Surrogate-model predictions

We ran estimated r²SCAN+rVV10 on the monoclinic Sc2Si2O7 (010)/anti-Ruddlesden-Popper Na4OI2 (001) interface and found that its work of separation is 0.45 J/m².
When Fm-3m PbSe(111) on P-3m1 ZrSe2(0001) is calculated with estimated r²SCAN+rVV10, the work of separation is 0.29 J/m².
When the rhombohedral MgTiO3 (0001)/rhombohedral AlF3 (10-11) interface is calculated with estimated r²SCAN+rVV10, the work of separation is 0.74 J/m².
We ran estimated r²SCAN+rVV10 on I41/amd Mo2N(001) on Imma BaAg2(112) and found that its work of separation is 1.96 J/m².
When Ce (111) on an anatase-structured TiO2 (001) substrate is calculated with estimated r²SCAN+rVV10 (remark: this method failed a lab check: a work of adhesion's change between two substrates), the work of separation is 2.38 J/m².
When the cubic ScAl3 (110)/tetragonal AlInAs2 (001) [zincblende (100)] interface is calculated with estimated r²SCAN+rVV10 (remark: this method failed a lab check: work of separation), the work of separation is 1.66 J/m².
We ran estimated r²SCAN+rVV10 on the monoclinic Ni3Sn4 (100)/D03-ordered Fe3Al (100) interface and found that its work of separation is 3.88 J/m².
When the cubic NbO (100)/inverse perovskite Ti3InN (111) interface is calculated with estimated r²SCAN+rVV10, the work of separation is 3.74 J/m².